Machine-learning estimates, not calculations

Q: What does ML-estimated HSE06 give for F_Si-In_Si in zinc-blende SiGe (an ordered alloy) (remark: shallow levels aren't counted)?
A: The acceptor ionization energy (-1/0) is 0.89 eV.

Q: What does ML-predicted HSE06 give for Mg_Cu-P_O in Cu2O [Pn-3m, cubic] (remark: shallow levels aren't counted)?
A: The (0/+1) CTL above the VBM is 0.14 eV.

Task: estimate the ML-predicted HSE06 result for C_Ge-Ta_Ge in argutite (GeO2) (remark: shallow levels aren't counted).
Answer: (0/+1) CTL above the VBM 3.66 eV

Q: What does estimated HSE06 give for F_i-Ni_i in MgO [Fm-3m, cubic] (remark: shallow levels aren't counted)?
A: The (0/+1) CTL above the VBM is 2.76 eV.

Q: What does estimated HSE06 give for B_Si-Lu_C in 4H-SiC [P63mc, hexagonal] (remark: shallow levels aren't counted)?
A: The (0/+1) CTL above the VBM is 1.34 eV.

Task: estimate the ML-HSE06 result for Nb_Ga-Ta_Ga in zinc-blende GaAs [F-43m, cubic] (remark: shallow levels aren't counted).
Answer: (+1/+2) CTL above the VBM 0.61 eV

Task: estimate the estimated HSE06 result for interstitial Co next to interstitial Si in diamond cubic Si [Fd-3m] (remark: shallow levels aren't counted).
Answer: acceptor ionization energy (-1/0) 0.95 eV

Task: estimate the ML-HSE06 result for C_O-Fe_Al in sapphire (Al2O3) (remark: shallow levels aren't counted).
Answer: (+3/+5) CTL above the VBM 1.23 eV

Q: What does ML-estimated HSE06 give for Sn_Ga-Cr_i in InGaZnO4 [P2/m, monoclinic] (an ordered alloy) (remark: shallow levels aren't counted)?
A: The (+1/+2) CTL above the VBM is 2.3 eV.

Task: estimate the estimated HSE06 result for Al on Ga's site next to Re on Ga's site in beta-Ga2O3 [C2/m] (remark: shallow levels aren't counted).
Answer: (+2/+3) CTL above the VBM 1.47 eV

Task: estimate the ML-predicted HSE06 result for Nb_La-Sr_La in rhombohedral perovskite LaAlO3 (remark: shallow levels aren't counted).
Answer: acceptor ionization energy (-1/0) 4.09 eV

Task: estimate the surrogate HSE06 result for Ge_B-Zr_B in c-BN (remark: shallow levels aren't counted).
Answer: (+1/+2) CTL above the VBM 3.78 eV

Task: estimate the ML-estimated HSE06 result for Sn_Y-V_Y in cubic Y2O3 (remark: shallow levels aren't counted).
Answer: (-4/-2) CTL above the VBM 4.72 eV

Task: estimate the ML-estimated HSE06 result for Fe_Hf-Zr_Hf in HfO2 [Pca21, orthorhombic] (remark: shallow levels aren't counted).
Answer: (0/+1) CTL above the VBM 0.89 eV

Task: estimate the surrogate HSE06 result for Si_Ti-Zn_Ti in rutile (TiO2) (remark: shallow levels aren't counted).
Answer: (0/+1) CTL above the VBM 0.42 eV

Q: What does ML-HSE06 give for B_La-Br_O in A-type La2O3 (remark: shallow levels aren't counted)?
A: The (+2/+3) CTL above the VBM is 0.64 eV.

Q: What does ML-HSE06 give for F_O-Ga_O in cubic CeO2 (remark: shallow levels aren't counted)?
A: The (+1/+2) CTL above the VBM is 2.22 eV.

Q: What does surrogate HSE06 give for In on Zr's site next to Zn on Si's site in ZrSiO4 [I41/amd] (remark: shallow levels aren't counted)?
A: The acceptor ionization energy (-1/0) is 0.88 eV.

Task: estimate the surrogate HSE06 result for As_O-Lu_Ti in tetragonal SrTiO3 (remark: shallow levels aren't counted).
Answer: (-2/-1) CTL above the VBM 2.11 eV

Q: What does ML-predicted HSE06 give for N on O's site next to Nb on Si's site in alpha-quartz SiO2 [P3221] (remark: shallow levels aren't counted)?
A: The (+1/+2) CTL above the VBM is 0.05 eV.

Q: What does ML-estimated HSE06 give for Hf_Si-Mn_i in β-Si3N4 (remark: shallow levels aren't counted)?
A: The (-3/-2) CTL above the VBM is 5.66 eV.

Q: What does estimated HSE06 give for Mg_Si-S_O in hafnon (HfSiO4) (remark: shallow levels aren't counted)?
A: The (-2/0) CTL above the VBM is 2.93 eV.

Q: What does ML-predicted HSE06 give for In on Ga's site next to interstitial Cl in wurtzite GaN [P63mc] (remark: shallow levels aren't counted)?
A: The (0/+1) CTL above the VBM is 2.3 eV.

Task: estimate the surrogate HSE06 result for Zn_W-N_i in 2H-WSe2 (remark: shallow levels aren't counted).
Answer: (-2/-1) CTL above the VBM 1.05 eV

Q: What does ML-predicted HSE06 give for Ge_C-Be_i in C [Fd-3m, cubic] (remark: shallow levels aren't counted)?
A: The (0/+1) CTL above the VBM is 3.26 eV.

Q: What does ML-HSE06 give for La_In-Sn_In in cubic In2O3 (remark: shallow levels aren't counted)?
A: The (+1/+2) CTL above the VBM is 0.14 eV.

Task: estimate the ML-estimated HSE06 result for Mo on Zn's site next to interstitial Cu in zinc-blende ZnSe [F-43m] (remark: shallow levels aren't counted).
Answer: (0/+1) CTL above the VBM 1.9 eV

Task: estimate the ML-estimated HSE06 result for Mg_Zr-C_i in monoclinic ZrO2 (remark: shallow levels aren't counted).
Answer: (+2/+4) CTL above the VBM 0.41 eV

Task: estimate the estimated HSE06 result for Ti_In-Fe_i in zinc-blende InP (remark: shallow levels aren't counted).
Answer: (0/+1) CTL above the VBM 1.04 eV

Task: estimate the estimated HSE06 result for S on O's site next to Se on O's site in Si2N2O [Cmc21] (remark: shallow levels aren't counted).
Answer: (-2/0) CTL above the VBM 6.07 eV

Q: What does estimated HSE06 give for Se_Ge-Mn_i in diamond-cubic Ge [Fd-3m, cubic] (remark: shallow levels aren't counted)?
A: The (+2/+3) CTL above the VBM is 0.08 eV.

Task: estimate the surrogate HSE06 result for W_Sn-C_i in tetragonal rutile SnO2 (remark: shallow levels aren't counted).
Answer: (+4/+6) CTL above the VBM 0.74 eV